Estimated by a model fitted to DFT

[ML-HSE06] 3C-SiC (F-43m), Na_C substitution next to substitutional ruthenium on the carbon sublattice: binding energy (positive if they attract) (Fermi level at the conduction band's bottom) = 1.61 eV
[ML-predicted HSE06] wurtzite GaN, complex of a titanium atom occupying a gallium site and a F_i interstitial: fixed-charge binding energy (q = +1) = 0.54 eV
[estimated HSE06] m-HfO2, one As atom in place of a host O atom paired with the Ba-on-Hf substitution at nearest-neighbour distance: binding energy (positive if they attract) (As_O(+1) + Ba_Hf(-2) → As_O–Ba_Hf(-1)) = 1.67 eV
[estimated HSE06] diamond cubic Si (Fd-3m), Ag on Si's site next to As on Si's site (remark: shallow levels aren't counted): (+1/0) level measured from the valence band maximum = 0.32 eV